Properties predicted by machine learning for possibly hypothetical materials (not simulated directly)

Formula  Symmetry  Case  Functional  Remark  Result
ZnAl2GeN4  I-4  -  ML-r²SCAN  -  r2SCAN high-frequency relative permittivity 4.81
BaGe2IF5  Pmma  -  ML-r²SCAN+rVV10  -  estimated energy gap 3.11 eV
Hf5Ga3–AlAs(001) interface  -  -  ML-r²SCAN  -  interface energy per unit area 0.35 J/m2
LaScIn3Rh  P-62m  (11-21) surface  ML-RPBE  -  RPBE Ead(CO) -1.43 eV
BaSrTiS4  P21/m  -  ML-r²SCAN and r²SCAN+rVV10  -  clamped-ion dielectric permittivity ε(∞) 4.83
BaTi4(PO4)6  R-3  -  ML-r²SCAN  -  E_form -2.88 eV/atom
Y2Ni2Ga  P4/mmm  -  ML-r²SCAN  -  free-carrier plasma frequency 4.20 eV
Zr6Nb3MoP2PdC6  P3m1  -  ML-r²SCAN  -  free-carrier plasma frequency 2.53 eV
GdThO4  C2/c  neutral Th vacancy, Th-rich  ML-r²SCAN  -  defect formation energy 15.75 eV
Cd3Au2Se2S2  P3  samarium atom occupying a cadmium lattice site (Sm_Cd)  an ML model of the study of a defect (r²SCAN+rVV10, against HSE06's band edges)  further charges may be stable  defect formation enthalpy at mid-gap EF under the growth conditions most favourable to the defect 1.17 eV
CdH9C9O5  P-1  -  ML-r²SCAN+rVV10  -  hole effective mass mp* 8.0 m0
Tl3BSe2S  P21/m  -  ML-r²SCAN+rVV10  -  CBM effective mass 0.35 m0
a-Mg0.45W0.32Ge0.23O1.87  -  -  ML-r²SCAN+rVV10  a learned potential made the glass  tensile modulus 68 GPa
gadolinium zirconate (Gd2Zr2O7)  Ama2  native oxygen interstitial (O_i)  ML-HSE  further charges may be stable  (+1/0) donor level above the valence band 0.80 eV
K2Ge2Te3  P213  -  ML-r²SCAN  -  r2SCAN high-frequency relative permittivity 6.70
BaMgGe2O6  C2/c  (010) surface, from the bulk band edges  ML-HSE  -  ionization energy 7.62 eV
Fe2NiSi  P4/nmm  (001) surface  ML-r²SCAN  -  E_vac − EF 4.52 eV
a-Si0.78Ca0.22OxNy (N/(N+O) = 0.5)  -  -  ML-r²SCAN with HSE06's shift  a learned potential made the glass; this method failed a lab check  estimated Tauc gap energy ET 5.12 eV
C9H9NO2  P-1  (10-1) surface, from the bulk band edges  ML-HSE  -  ionization energy 5.85 eV
GaTi on amorphous ZrO2 with 7 O/nm² between them  -  -  ML-r²SCAN  a learned potential made the glass  work of adhesion Wad for rigid separation 3.57 J/m2
AgZnGdTe3  R3m  -  ML-r²SCAN  -  B0 43.6 GPa
TaSe3O9  Cc  -  ML-HSE  -  estimated energy gap 0.86 eV
In2P2S6  P-1  (001) surface  ML-r²SCAN  -  ionization energy 6.09 eV
RaZn2As2  I4/mmm  -  ML-HSE  -  estimated energy gap 0.36 eV